{"formula": "Al₀.₆₈₇₅Ga₀.₃₁₂₅As/Al₀.₉₃₇₅Ga₀.₀₆₂₅As₀.₆₂₅Sb₀.₃₇₅ heterostructure, strained to GaAs (110)", "xc": "ML-HSE06 with spin–orbit coupling", "remark": "this method failed a lab check", "valence band offset ΔEv (positive if lower in Al₀.₉₃₇₅Ga₀.₀₆₂₅As₀.₆₂₅Sb₀.₃₇₅) [eV]": -0.57}
{"formula": "CdVO₃Cl", "sg": "Pnma", "case": "(211) surface", "xc": "ML-r²SCAN+rVV10", "VBM depth below vacuum [eV]": 7.78}
{"formula": "TiIrZn₄", "sg": "F4̄3m", "xc": "ML-r2SCAN", "shear modulus G [GPa]": 91}
{"formula": "cubic Gd₂O₃ (110) covered by cubic AlP (110)", "xc": "ML-r²SCAN+rVV10 with HSE06 band edges", "remark": "4f levels left out", "valence band offset ΔEv (positive if lower in Gd₂O₃) [eV]": 2.74}
{"formula": "SnGa2Te2Se2", "sg": "Cccm", "case": "(011) surface", "xc": "ML-r²SCAN+rVV10", "surface energy σ [J/m2]": 0.29}
{"formula": "Hf6Pd16Si7", "sg": "Fm-3m", "case": "(111) surface", "xc": "ML-r2SCAN", "surface energy σ [J/m2]": 1.76}
{"formula": "V₆CrAl", "sg": "Pm3̄", "xc": "ML-r2SCAN", "predicted electronic band gap [eV]": 0.00}
{"formula": "Mg₃Zn₃Te₃O₂S", "sg": "P3m1", "xc": "ML-HSE06", "predicted electronic band gap [eV]": 0.91}
{"formula": "Pb (111) contact to 1L-arsenene", "xc": "ML-r²SCAN+rVV10 with HSE06 band edges", "remark": "this method failed a lab check", "n-type barrier height [eV]": 0.59}
{"formula": "tetragonal AgAlS₂ (101) with a trigonal Nd₂O₂S (0001) overlayer", "xc": "ML-r²SCAN+rVV10", "remark": "this method failed a lab check", "interfacial work of separation [J/m2]": 1.00}
{"formula": "a-As–Sb–Te–S (10 at.% As, 13 at.% Sb, 59 at.% Te and 18 at.% S)", "xc": "ML-r²SCAN+D3", "remark": "a learned potential made the glass", "per-atom formation energy [eV atom⁻¹]": 0.03}
{"formula": "amorphous B0.8Si0.2O1.6 on monolayer MoS2", "xc": "ML-r²SCAN with hybrid band edges", "remark": "a learned potential made the glass; this method failed a lab check", "conduction band discontinuity (barrier for electrons) [eV]": 3.66}
{"formula": "Ni₂Ga₃/3C-SiC (100) Schottky contact", "xc": "ML-r²SCAN with HSE06 band edges", "remark": "this method failed a lab check", "n-type barrier height [eV]": 0.68}
{"formula": "CaIr3B2", "sg": "P6/mmm", "xc": "ML-r2SCAN", "plasma frequency ωp [eV]": 4.37}
{"formula": "stack of two NbOsSe₄ monolayers", "xc": "ML-r²SCAN+rVV10", "remark": "this method failed a lab check", "work of adhesion [J/m2]": 0.366}
{"formula": "β-Al₀.₂₅Ga₁.₇₅O₃/β-Ga₂O₃ heterostructure, strained to β-Al₁.₅In₀.₅O₃ (010)", "xc": "an ML model of a dielectric-dependent hybrid with spin–orbit coupling", "remark": "this method failed a lab check", "conduction band offset ΔEc (positive if lower in β-Al₀.₂₅Ga₁.₇₅O₃) [eV]": -0.25}
{"formula": "NH4Fe(HPO3)2", "sg": "P63mc", "case": "neutral O vacancy, O-rich", "xc": "ML-r²SCAN+U", "formation energy E_f [eV]": 3.91}
{"formula": "KTl2C3O3F9", "sg": "P21/c", "case": "neutral C vacancy, C-rich", "xc": "ML-r2SCAN", "formation energy E_f [eV]": 5.68}
{"formula": "TaMoN", "sg": "P4/nmm", "case": "(001) surface", "xc": "an ML model of the study of adsorption in HSE06 (starting from r²SCAN's structures)", "H adsorption energy (HSE06) [eV]": -0.41}
{"formula": "film of tetragonal TiAlN₂ (001) [rock salt (100)] on cubic ZnCr₂O₄ (111)", "xc": "ML-r²SCAN+rVV10 with HSE06 band edges", "remark": "this method failed a lab check", "n-type barrier height [eV]": 1.59}
{"formula": "FeNi2Ge2N2O", "sg": "I4/mmm", "xc": "ML-r2SCAN", "shear modulus G [GPa]": 50}
{"formula": "LaPd₃Pt₂", "sg": "Cmmm", "case": "(310) surface", "xc": "ML-r2SCAN", "surface energy σ [J/m2]": 1.56}
{"formula": "MgBe3", "sg": "Pm-3m", "xc": "ML-r2SCAN", "plasma frequency ωp [eV]": 8.00}
{"formula": "V₂WCr", "sg": "Fm3̄m", "case": "(111) surface", "xc": "ML-r2SCAN", "vacuum work function [eV]": 3.89}
{"formula": "a-HfKSiOx (Hf:K:Si = 41:32:27)", "xc": "ML-r²SCAN+rVV10", "remark": "a learned potential made the glass", "density [g/cc]": 5.27}
{"formula": "W (110)–SrO-terminated SrTiO₃ (001) interface", "xc": "ML-r²SCAN+rVV10 with HSE06 band edges", "n-type barrier height [eV]": 0.05}
{"formula": "Mo₂Rh₂N₃", "sg": "P6₃/mmc", "xc": "ML-PBEsol", "shear modulus G [GPa]": 171}
{"formula": "Ba₃Zn₁₁Ag₃Te₂Rh₂", "sg": "C2/m", "xc": "ML-r2SCAN", "predicted electronic band gap [eV]": 0.00}
{"formula": "AsTe₂Se₆", "sg": "C2/m", "xc": "ML-r2SCAN", "predicted electronic band gap [eV]": 0.00}
{"formula": "Sn₇Te₃O₁₇", "sg": "P4̄2₁m", "case": "T = 300 K", "xc": "ML-r2SCAN", "κL (isotopically pure) [W/(m·K)]": 1.90}
{"formula": "P4/nmm PrSF(001) on F-43m GaAs(110)", "xc": "ML-r²SCAN+rVV10", "remark": "this method failed a lab check", "interfacial work of separation [J/m2]": 0.55}
{"formula": "Al₀.₁₂₅Ga₀.₈₇₅As/In₀.₆₂₅Ga₀.₃₇₅P heterostructure, strained to In₀.₁₈₇₅Al₀.₂₅Ga₀.₅₆₂₅As (110)", "xc": "ML-HSE06 with spin–orbit coupling", "remark": "this method failed a lab check", "conduction band offset ΔEc (positive if lower in Al₀.₁₂₅Ga₀.₈₇₅As) [eV]": 0.07}